Approximate values from a learned model for possibly hypothetical materials (not simulated directly)

Compound; Functional; Remark; Ideal work of separation (W_sep) [J m-2]
Al-ended Ti2AlN(0001) (211 MAX type)/Cu(001) interface; ML-r2SCAN+rVV10; this method failed a lab check; 3.48
Sb(0001) on LaGaO3(100) (orthorhombic perovskite structure); ML-r2SCAN+rVV10; this method failed a lab check; 0.42